{"formula": "(110)-oriented monoclinic Sr2CaSi2O7 surface", "sg": "C2/c", "xc": "ML-r²SCAN", "E_vac − E_VBM [eV]": 5.79}
{"formula": "(10-1)-oriented monoclinic AlVO4 surface", "sg": "P2", "xc": "ML-r²SCAN", "E_vac − E_VBM [eV]": 7.99}
{"formula": "(010)-oriented triclinic Ag2SiS3 surface", "sg": "P-1", "xc": "ML-r²SCAN", "E_vac − E_VBM [eV]": 5.89}
{"formula": "(0001)-oriented hexagonal AlS surface", "sg": "P63/mmc", "xc": "ML-r²SCAN+rVV10", "E_vac − E_VBM [eV]": 6.18}